amorphous SiO2/HfO2 with an oxide layer of Bi, at 3.6×10¹⁴ cations/cm²; ML-r2SCAN (remark: a learned potential made the glass; this method failed a lab check; the HfO2 is largely crystalline); ΔV$_{th}$ -0.719 V
stack with a mixed oxide of barium (75%) and thorium (25%) between amorphous SiO$_2$ and amorphous HfO$_2$; ML-r2SCAN (remark: a learned potential made the glass; this method failed a lab check; the HfO2 is largely crystalline); ΔV$_{th}$ -1.148 V
stack with a mixed oxide of thulium (75%) and magnesium (25%) between amorphous SiO$_2$ and amorphous HfO$_2$; ML-r2SCAN (remark: a learned potential made the glass; this method failed a lab check; the HfO2 is largely crystalline); ΔV$_{th}$ -0.273 V
stack with a mixed oxide of strontium (75%) and barium (25%) between amorphous SiO$_2$ and amorphous HfO$_2$; ML-r2SCAN (remark: a learned potential made the glass; this method failed a lab check; the HfO2 is largely crystalline); ΔV$_{th}$ -1.231 V
stack with a mixed oxide of praseodymium (75%) and scandium (25%) between amorphous SiO$_2$ and amorphous HfO$_2$; ML-r2SCAN (remark: a learned potential made the glass; this method failed a lab check; the HfO2 is largely crystalline); ΔV$_{th}$ -0.518 V
amorphous SiO2/HfO2 with an oxide layer of 75% W and 25% Ge; ML-r2SCAN (remark: a learned potential made the glass; this method failed a lab check; the HfO2 is largely crystalline); ΔV$_{th}$ -0.193 V
stack with Pa oxide between amorphous SiO$_2$ and amorphous HfO$_2$; ML-r2SCAN (remark: a learned potential made the glass; this method failed a lab check; the HfO2 is largely crystalline); ΔV$_{th}$ -0.213 V
stack with a mixed oxide of gallium (50%) and phosphorus (50%) between amorphous SiO$_2$ and amorphous HfO$_2$; ML-r2SCAN (remark: a learned potential made the glass; this method failed a lab check; the HfO2 is largely crystalline); ΔV$_{th}$ -0.156 V
stack with a mixed oxide of germanium (50%) and calcium (50%) between amorphous SiO$_2$ and amorphous HfO$_2$; ML-r2SCAN (remark: a learned potential made the glass; this method failed a lab check; the HfO2 is largely crystalline); ΔV$_{th}$ -0.468 V
stack with a mixed oxide of molybdenum (75%) and indium (25%) between amorphous SiO$_2$ and amorphous HfO$_2$; ML-r2SCAN (remark: a learned potential made the glass; this method failed a lab check; the HfO2 is largely crystalline); ΔV$_{th}$ -0.233 V
amorphous SiO2/HfO2 with an oxide layer of 75% Ca and 25% Lu; ML-r2SCAN (remark: a learned potential made the glass; this method failed a lab check; the HfO2 is largely crystalline); ΔV$_{th}$ -0.737 V
stack with a mixed oxide of titanium (75%) and mercury (25%) between amorphous SiO$_2$ and amorphous HfO$_2$; ML-r2SCAN (remark: a learned potential made the glass; this method failed a lab check; the HfO2 is largely crystalline); ΔV$_{th}$ -0.425 V
stack with a mixed oxide of tungsten (75%) and dysprosium (25%) between amorphous SiO$_2$ and amorphous HfO$_2$; ML-r2SCAN (remark: a learned potential made the glass; this method failed a lab check; the HfO2 is largely crystalline); ΔV$_{th}$ -0.201 V
amorphous SiO2/HfO2 with an oxide layer of 75% Nb and 25% Ge; ML-r2SCAN (remark: a learned potential made the glass; this method failed a lab check; the HfO2 is largely crystalline); ΔV$_{th}$ -0.188 V
stack with a mixed oxide of cesium (50%) and scandium (50%) between amorphous SiO$_2$ and amorphous HfO$_2$; ML-r2SCAN (remark: a learned potential made the glass; this method failed a lab check; the HfO2 is largely crystalline); ΔV$_{th}$ -1.089 V
stack with a mixed oxide of gadolinium (75%) and zirconium (25%) between amorphous SiO$_2$ and amorphous HfO$_2$; ML-r2SCAN (remark: a learned potential made the glass; this method failed a lab check; the HfO2 is largely crystalline); ΔV$_{th}$ -0.352 V
stack with a mixed oxide of tantalum (75%) and lanthanum (25%) between amorphous SiO$_2$ and amorphous HfO$_2$; ML-r2SCAN (remark: a learned potential made the glass; this method failed a lab check; the HfO2 is largely crystalline); ΔV$_{th}$ -0.264 V
stack with a mixed oxide of beryllium (75%) and thallium (25%) between amorphous SiO$_2$ and amorphous HfO$_2$; ML-r2SCAN (remark: a learned potential made the glass; this method failed a lab check; the HfO2 is largely crystalline); ΔV$_{th}$ -0.296 V
amorphous SiO2/HfO2 with an oxide layer of 75% B and 25% Yb; ML-r2SCAN (remark: a learned potential made the glass; this method failed a lab check; the HfO2 is largely crystalline); ΔV$_{th}$ -0.160 V
stack with a mixed oxide of lutetium (75%) and beryllium (25%) between amorphous SiO$_2$ and amorphous HfO$_2$; ML-r2SCAN (remark: a learned potential made the glass; this method failed a lab check; the HfO2 is largely crystalline); ΔV$_{th}$ -0.202 V
stack with a mixed oxide of phosphorus (75%) and praseodymium (25%) between amorphous SiO$_2$ and amorphous HfO$_2$; ML-r2SCAN (remark: a learned potential made the glass; this method failed a lab check; the HfO2 is largely crystalline); ΔV$_{th}$ -0.513 V
stack with a mixed oxide of zirconium (75%) and neodymium (25%) between amorphous SiO$_2$ and amorphous HfO$_2$; ML-r2SCAN (remark: a learned potential made the glass; this method failed a lab check; the HfO2 is largely crystalline); ΔV$_{th}$ -0.225 V
stack with a mixed oxide of thallium (75%) and magnesium (25%) between amorphous SiO$_2$ and amorphous HfO$_2$; ML-r2SCAN (remark: a learned potential made the glass; this method failed a lab check; the HfO2 is largely crystalline); ΔV$_{th}$ -1.049 V
stack with a mixed oxide of yttrium (75%) and lithium (25%) between amorphous SiO$_2$ and amorphous HfO$_2$; ML-r2SCAN (remark: a learned potential made the glass; this method failed a lab check; the HfO2 is largely crystalline); ΔV$_{th}$ -0.562 V
stack with a mixed oxide of yttrium (75%) and europium (25%) between amorphous SiO$_2$ and amorphous HfO$_2$; ML-r2SCAN (remark: a learned potential made the glass; this method failed a lab check; the HfO2 is largely crystalline); ΔV$_{th}$ -0.406 V
stack with a mixed oxide of strontium (75%) and tungsten (25%) between amorphous SiO$_2$ and amorphous HfO$_2$; ML-r2SCAN (remark: a learned potential made the glass; this method failed a lab check; the HfO2 is largely crystalline); ΔV$_{th}$ -0.915 V
amorphous SiO2/HfO2 with an oxide layer of 50% Ra and 50% Tm; ML-r2SCAN (remark: a learned potential made the glass; this method failed a lab check; the HfO2 is largely crystalline); ΔV$_{th}$ -0.699 V
ThO_x-inserted amorphous SiO$_2$/HfO$_2$ at a cation dose of 10.9×10¹⁴ cm⁻²; ML-r2SCAN (remark: a learned potential made the glass; this method failed a lab check; the HfO2 is largely crystalline); ΔV$_{th}$ -0.413 V
amorphous SiO2/HfO2 with an oxide layer of 75% P and 25% Ba; ML-r2SCAN (remark: a learned potential made the glass; this method failed a lab check; the HfO2 is largely crystalline); ΔV$_{th}$ -0.749 V
stack with a mixed oxide of lutetium (50%) and holmium (50%) between amorphous SiO$_2$ and amorphous HfO$_2$; ML-r2SCAN (remark: a learned potential made the glass; this method failed a lab check; the HfO2 is largely crystalline); ΔV$_{th}$ -0.285 V
stack with W oxide between amorphous SiO$_2$ and amorphous HfO$_2$; ML-r2SCAN (remark: a learned potential made the glass; this method failed a lab check; the HfO2 is largely crystalline); ΔV$_{th}$ -0.222 V
amorphous SiO2/HfO2 with an oxide layer of 75% Cs and 25% Eu; ML-r2SCAN (remark: a learned potential made the glass; this method failed a lab check; the HfO2 is largely crystalline); ΔV$_{th}$ -1.865 V